Machine-learning estimates, not calculations

P-6m2 MoP(0001) on Pmn21 Cu2ZnSiS4(010) by ML-r2SCAN+rVV10 (remark: this method failed a lab check: work of separation) → work of separation W_sep 2.1 J m-2
Fd3̄m HfMo₂(110)/Fm3̄m CaF₂(110) interface by ML-r2SCAN+rVV10 (remark: this method failed a lab check: work of separation) → work of separation W_sep 1.3 J m-2
Imma NiFe₂O₄(100) [spinel (110)]/F4̄3m ZnSe(110) interface by ML-r2SCAN+rVV10 → work of separation W_sep 1.2 J m-2
Pnma SrIn2O4(100) on R-3m RbTmO2(10-14) by ML-r2SCAN+rVV10 → work of separation W_sep 1.3 J m-2